Estimated by a model fitted to DFT

crystal & method & remark & interfacial work of separation [J/m²] \\
\hline
film of tetragonal TiAlN2(001) [rock salt (100)] on orthorhombic CaAg(001) & estimated r2SCAN+rVV10 & - & 1.23 \\
film of hexagonal Hf5Al3N(10-10) on tetragonal W5Si3(110) & estimated r2SCAN+rVV10 & - & 3.81 \\
Fm-3m Cu(100) on Fddd TiSi2(010) & estimated r2SCAN+rVV10 & - & 2.92 \\
Im-3m Nb(110) on I4/mmm Ba4As2O(110) & estimated r2SCAN+rVV10 & this method failed a lab check: work of separation & 1.05 \\